Estimated by a model fitted to DFT

compound, functional, remark, ideal work of separation [J/m²]
Pm-3m SmRh(110) on Fm-3m NaCl(100), estimated r2SCAN+rVV10, this method failed a lab check: work of separation, 0.53
R3m MoS2 (0001) covered by I-42m Cu2HgSiTe4 (103), estimated r2SCAN+rVV10, -, 0.25
P4132 Ta3Al2C (110) covered by Im-3m Na (110), estimated r2SCAN+rVV10, -, 1.36
Pmc21 ScAlN2 (110) [wurtzite (10-10)] covered by Pnma LaRhO3 (100), estimated r2SCAN+rVV10, -, 1.9
F-43m CdS (110) covered by P42/mnm GeO2 (110), estimated r2SCAN+rVV10, -, 0.39
Pnma CoB(210) on Pm-3m VIr3(110), estimated r2SCAN+rVV10, -, 4.76
Im-3m Li(111) on P4/mmm SrNb4O6(001), estimated r2SCAN+rVV10, -, 1.78
P63/mmc Cr2AlC (0001) covered by P63/mcm Ti5Si3 (0001), estimated r2SCAN+rVV10, -, 5.04
Os (0001) in contact with Y2SiO5 (001) (X2 oxyorthosilicate type), estimated r2SCAN+rVV10, this method failed a lab check: a work of adhesion's change between two substrates, 1.13
Fm-3m RbCl (110) covered by I-42d ZnGeAs2 (110), estimated r2SCAN+rVV10, -, 0.28
R-3m SrZrN2 (10-14) covered by I41/a CaMoO4 (112), estimated r2SCAN+rVV10, -, 1
AgMg (110) in contact with YSi (010) (CrB type), estimated r2SCAN+rVV10, "this method has passed no lab check, and failed one on pairs that react", 1.54